Mo(110) on In2O3(01−12) (corundum structure) | ML-r2SCAN+rVV10 (remark: this method failed a lab check) | work of separation: 2.88 J/m²
Y4Al2CrRuO12 [P-1, no. 2] | ML-r2SCAN+U | energy of formation: -3.26 eV per atom
AgZn2AlTe4(211) slab [I-42m, no. 121], from the bulk band edges | ML-HSE06 | ionization potential: 5.67 eV
MgZnPt2(001) slab [I4/mmm, no. 139] | ML-r²SCAN | surface energy: 1.80 J/m²
Ca4Ta2O9 [P21/c, no. 14], W incorporated on the Ta sublattice (W_Ta), at the defect's most favorable μ limit | ML-r2SCAN with HSE06 band edges (remark: further charges may be stable) | formation energy with Fermi level in mid gap: -0.46 eV
Ru4Al3Be2 [P4/mmm], (110) surface | ML-r²SCAN | work function: 4.79 eV
LiBC2O4F2(011) slab [Cmcm, no. 63], from the bulk band edges | ML-HSE06 | ionization potential: 9.26 eV
NaLi17O9 [Imm2, no. 44] | ML-HSE06 | electronic permittivity: 2.68